ML-r2SCAN+rVV10 predicts that the (100) facet of Rb₂CeU₂Se₆ in C2/m has a surface energy of 0.46 J/m2.
ML-r2SCAN+rVV10 with HSE06 band edges gives Ru (0001) on a fluorite-type BaF₂ (111) substrate an electron barrier of 3.39 eV.
ML-r2SCAN+U gives the (201) facet of Ca₂CrRuO₆ in C2/m (from the bulk band edges) an ionization energy of 4.47 eV.
ML-r2SCAN+rVV10 with HSE06 band edges predicts that Sn (100) on a fluorite-type CaF₂ (110) substrate has an electron barrier of 4.35 eV.
ML-r2SCAN+rVV10 gives NaCeCuS3 in Cc a predicted band gap of 0.64 eV.
an ML model of a learned potential gives glassy Sr–Si–Ta–Sc–O (14.8 at.% Sr, 11 at.% Si, 6.8 at.% Ta, 5.3 at.% Sc and 62 at.% O) a density of 4.58 g/cm³.
ML-r2SCAN gives CaCu₄P₃ in I4̄m2 a phonon-limited resistivity at 300 K of 24.0 μΩ cm.
ML-r2SCAN+rVV10 with HSE06 band edges predicts that Ge_P in In₇AlP₈ in F4̄3m (remark: further charges may be stable) has a transition level above valence band (0/-1) of 0.32 eV.
an ML model of a dielectric-dependent hybrid with spin–orbit coupling predicts that β-Al0.5Ga1.5O3/β-Al0.75In0.25GaO3 on β-Al0.25Ga1.75O3(010) (remark: this method failed a lab check) has an electron barrier from the first layer into the second of 0.02 eV.
ML-r2SCAN predicts that Nb₂Mn₃Pd in Immm has a plasma frequency of 2.26 eV.
an ML model of a dielectric-dependent hybrid with spin–orbit coupling predicts that the β-Al₀.₅Ga₁.₅O₃/β-Al₁.₂₅Ga₀.₇₅O₃ interface, (2̄01) orientation, at the in-plane lattice constant of β-Al₁.₂₅In₀.₅Ga₀.₂₅O₃ (remark: this method failed a lab check) has a hole barrier from the first layer into the second of 0.25 eV.
ML-r2SCAN gives the (010) facet of AlBiO₃ in Cc an ionization energy of 6.34 eV.
ML-r2SCAN+rVV10 gives the (130) facet of Sr₃HgO₄ in Imm2 an ionization energy of 3.66 eV.
ML-HSE06 on a learned potential's paths gives Vac_Ni migration in Ni₂HfGeO₆ in R3 (ion charge: 2, path: the easiest) a migration barrier of 2.04 eV.
ML-r2SCAN gives CaTi₃InGeIr₁₅Pt₂ in P4/nmm a plasma frequency of 3.82 eV.
ML-HSE06 predicts that SrAl₂TeO₆ in C2/c has a predicted band gap of 4.71 eV.